About these data: all values are estimated by a machine-learned model of the named method and are neither calculated nor measured. Some random noise has been added.

Next is carbon at an interstitial site at the interface of SiGe(001) with an overlayer of Ti<sub>2</sub>In<sub>5</sub> (remark: an idealized interface), where ML-r²SCAN puts the energy of segregation (dopant at the optimal interface site minus dopant in the semiconductor) at about -2.72 eV.
Using ML-HSE, we find that the binding energy of the complex (positive if bound) for neutral defects for a Co–vacancy defect pair (Co_i–V_O) in tetragonal GeO2 is 1.8 eV.
This section concerns the complex formed when boron at an interstitial site joins a single BiV defect in diamond cubic Si (Fd-3m) (remark: all defects neutral), whose incremental interstitial binding energy in ML-HSE is 6.3 eV.
At the ML-HSE level, the pair binding energy for neutral pair from neutral constituents (isolated defects minus complex) for a vacancy–Li defect pair (V_{Ga}–Li_{i}) in zinc-blende GaP is 3.9 eV.
The interfacial work of separation (both surfaces relaxed, impurity retained by the one that binds it more strongly) for the Ag(111)/Ru-ended RuSi(111) (caesium chloride structure) boundary decorated with an amount of fluorine equivalent to 0.67 ML (remark: this method has passed no lab check, and failed one on pairs that react), according to ML-r²SCAN+rVV10, is 1.2 J/m^2.
